Rough figures, taken from calculations and perturbed at random

| crystal | symmetry | system | method | remark | result |
|---|---|---|---|---|---|
| α-Ge | - | gallium–silicon complex (Ga_Ge–Si_Ge) | approximate HSE06 hybrid DFT | - | Eb (EF = Ev + Eg/2, positive = bound) 0.1 eV |
| wurtzite AlN | P63mc | B on Al's site next to Si on Al's site | approximate HSE06 hybrid DFT | - | acceptor ionization energy (0/1-) 5 eV |
| 4H-SiC | P6_3mc | germanium–carbon complex (Ge_Si–C_i) | approximate HSE06 hybrid DFT | - | Eb (n-type limit, EF = Ec, positive = bound) -0.1 eV |
| antiferrodistortive SrTiO3 | - | vacancy–hydrogen complex (Va_O–H_i) | approximate HSE06 hybrid DFT | sensitive to the host's soft mode; the perfect host can distort, which the reference lacks; the atom fills the vacancy | Eb ((Va_O–H_i)^1+ from Va_O^2+ + H_i^1+ + 2 e⁻, positive = bound) 1.83 eV |
| zinc blende SiGe | - | vacancy–hydrogen complex (Va_Si–H_i), ordered alloy structure | approximate HSE06 hybrid DFT | - | Eb (n-type limit, EF = Ec, positive = bound) 1.28 eV |
| monoclinic ZrO2 | P2_1/c | titanium–vacancy complex (Ti_Zr–Va_O) | approximate HSE06 hybrid DFT | - | (3+/2+) level's depth below the conduction band minimum 4.81 eV |
| InGaZnO4 | P2/m | Sn on In's site next to interstitial H, an ordered alloy | approximate HSE06 hybrid DFT | - | Eb (neutral defects, positive = bound) -0.47 eV |
| rock salt MgO | Fm-3m | interstitial arsenic diffusion, charge state +3 | approximate r2SCAN meta-GGA | - | 3D migration energy barrier Em 1.92 eV |
| rutile SnO2 | P4_2/mnm | aluminum–indium complex (Al_Sn–In_Sn) | approximate HSE06 hybrid DFT | - | Eb (neutral defects, positive = bound) 0.65 eV |
| beta-Ga2O3 | C2/m | indium–vacancy complex (In_Ga–Va_Ga) | approximate HSE06 hybrid DFT | In_Ga–v_Ga can rearrange into a lower defect; v_Ga can rearrange into a lower defect | Eb ((In_Ga–Va_Ga)^0 from In_Ga^0 + Va_Ga^0, positive = bound) -0.04 eV |
| α-quartz SiO2 | P3_221 | boron–gallium complex (B_Si–Ga_Si) | approximate HSE06 hybrid DFT | - | Eb (n-type limit, EF = Ec, positive = bound) -1.32 eV |
| cubic Sc2O3 | Ia-3 | Mg on Sc's site next to N on O's site | approximate HSE06 hybrid DFT | - | Eb ((Mg_Sc–N_O)^3+ from Mg_Sc^1- + N_O^4+, positive = bound) 1.3 eV |
| monoclinic HfO2 | P2_1/c | carbon–fluorine complex (C_O–F_O) | approximate HSE06 hybrid DFT | C_O–F_O(+7) has rearranged away from the named sites; C_O–F_O(+7) may not be converged; the host may rearrange around C_O(+6); C_O(+6) may not be converged | Eb ((C_O–F_O)^7+ from C_O^6+ + F_O^1+, positive = bound) -1.15 eV |
| rhombohedral LaAlO3 | R-3c | interstitial cobalt diffusion, charge state 0, unpaired electrons: 1 | approximate r2SCAN meta-GGA | - | 3D migration energy barrier Em 1.61 eV |
| wurtzite GaN | P63mc | C on Ga's site next to interstitial N | approximate HSE06 hybrid DFT | - | Eb (p-type limit, EF = Ev, positive = bound) 1.92 eV |
| cubic Y2O3 | Ia-3 | F on O's site next to Si on Y's site | approximate HSE06 hybrid DFT | - | (1-/2-) level relative to the valence band maximum 5.15 eV |
| tetragonal HfSiO4 | I4_1/amd | nitrogen–nitrogen complex (N_O–N_O) | approximate HSE06 hybrid DFT | - | (2+/1+) level relative to the valence band maximum 2.33 eV |
| ZB GaAs | - | boron–copper complex (B_Ga–Cu_Ga) | approximate HSE06 hybrid DFT | - | Eb (p-type limit, EF = Ev, positive = bound) 0.08 eV |
| alpha-SnO | P4/nmm | vacancy of Sn next to interstitial H | approximate HSE06 hybrid DFT | - | Eb ((Va_Sn–H_i)^1- from Va_Sn^2- + H_i^1+, positive = bound) 1.98 eV |
| rutile GeO2 | P4_2/mnm | interstitial copper diffusion, charge state +2, unpaired electrons: 1 | approximate r2SCAN meta-GGA | - | ΔEm ([0 0 1] direction) 0.02 eV |
| 2H-WSe2 | P63/mmc | N on Se's site next to P on Se's site | approximate HSE06 hybrid DFT | - | (0/1-) level's depth below the conduction band minimum 0.86 eV |
| alpha-Al2O3 | R-3c | hydrogen–hydrogen complex (H_i–H_i) | approximate HSE06 hybrid DFT | - | Eb ((H_i–H_i)^0 from H_i^1- + H_i^1+, positive = bound) 3.19 eV |
| HfZrO4 | Pc | Co migration by the interstitial mechanism, ordered ferroelectric, charge 0, unpaired electrons: 1 | approximate HSE06 hybrid DFT | - | ΔEm ([1 0 0] direction) 1.69 eV |
| wurtzite BeO | P63mc | Li on Be's site next to interstitial H | approximate HSE06 hybrid DFT | - | Eb ((Li_Be–H_i)^1+ from Li_Be^0 + H_i^1+, positive = bound) 0.81 eV |
| β-Si3N4 | P6_3/m | hydrogen–hydrogen complex (H_i–H_i) | approximate HSE06 hybrid DFT | - | (0/2-) level relative to the valence band maximum 5.3 eV |
| CuAu-type InGaAs2 | - | sulfur–sulfur complex (S_As–S_As), ordered alloy structure | approximate HSE06 hybrid DFT | - | Eb ((S_As–S_As)^2+ from S_As^1+ + S_As^1+, positive = bound) -0.08 eV |
| zinc blende InP | F-43m | oxygen–sulfur complex (O_P–S_P) | approximate HSE06 hybrid DFT | the host may rearrange around O_P–S_P(0) | (2+/0) level relative to the valence band maximum 0.33 eV |
| B4 ZnO | - | aluminum–vacancy complex (Al_Zn–Va_Zn) | approximate HSE06 hybrid DFT | - | (1+/0) level relative to the valence band maximum 0.21 eV |
| diamond cubic Si | - | gold–germanium complex (Au_Si–Ge_Si) | approximate HSE06 hybrid DFT | - | Eb ((Au_Si–Ge_Si)^0 from Au_Si^0 + Ge_Si^0, positive = bound) 0.37 eV |
| hcp Ti | P6_3/mmc | diffusion of the Al_Ti-Va_Ti complex | approximate r2SCAN meta-GGA | - | barrier to migration along the (0 0 1) plane 1.13 eV |
| bixbyite In2O3 | - | aluminum–magnesium complex (Al_In–Mg_In) | approximate HSE06 hybrid DFT | - | acceptor ionization energy (0/1-) 0.76 eV |
| hexagonal La2O3 | - | silicon–oxygen complex (Si_La–O_i) | approximate HSE06 hybrid DFT | the host may rearrange around Si_La–O_i(-3) | Eb ((Si_La–O_i)^3- from Si_La^1- + O_i^2-, positive = bound) 0.85 eV |